Learned estimates of DFT results for real and hypothetical materials (not simulated directly).

compound; symmetry; system; method; remark; (0/1-) defect level below the bottom of the conduction band [eV]
SrK2SiS4; I222; nitrogen at the sulfur position (N_S); ML-DD-RSH-CAM; further charges may be stable; 3.0
Sr2Al2Te3P; C2; phosphorus vacancy (V_P); ML-r²SCAN+rVV10 with HSE06 band edges; further charges may be stable; 0.6
SrIn2P2; P6_3/mmc; carbon at the phosphorus position (C_P); ML-r²SCAN+rVV10 with HSE06 band edges; further charges may be stable; 1.0
Ba5Ta4O15; P-3m1; N on O's site; ML-r²SCAN with HSE06 band edges; further charges may be stable; 2.9
PdO2N2; R-3m; fluorine at the oxygen position (F_O); ML-r²SCAN+rVV10 with HSE06 band edges; further charges may be stable; 0.6
Cu2PbSiSe3S; Cm; selenium vacancy (V_Se); ML-hybrid DFT (HSE06); further charges may be stable; 0.3
Ta4Co5As5; I-4; O on As's site; ML-hybrid DFT (HSE06); further charges may be stable; 0.7
C6H12O2; P-1; fluorine at the oxygen position (F_O); ML-r²SCAN+rVV10 with HSE06 band edges; further charges may be stable; 1.3
CdGa4As4S; R3m; magnesium at the gallium position (Mg_Ga); ML-r²SCAN with HSE06 band edges; further charges may be stable; 1.2
Al2SiSe; I-42d; selenium-on-aluminum antisite defect (Se_Al); ML-DD-RSH-CAM; further charges may be stable; 1.0
Ca5VP4; R-3m; barium at the phosphorus position (Ba_P); ML-r²SCAN with HSE06 band edges; further charges may be stable; 0.4
Cs2PdF6; Fm-3m; F vacancy; ML-r²SCAN with HSE06 band edges; further charges may be stable; 0.4
CaIn2S4; Fd-3m; Fe on In's site; ML-hybrid DFT (HSE06); further charges may be stable; 0.9
MgZn3Se4; I-42m; selenium vacancy (V_Se); ML-DD-RSH-CAM; further charges may be stable; 0.2
Hf2ON2; I4/mmm; silicon at the nitrogen position (Si_N); ML-r²SCAN with HSE06 band edges; further charges may be stable; 0.7
YZn3N3; P6_3/mmc; carbon at the nitrogen position (C_N); ML-r²SCAN with HSE06 band edges; further charges may be stable; 1.5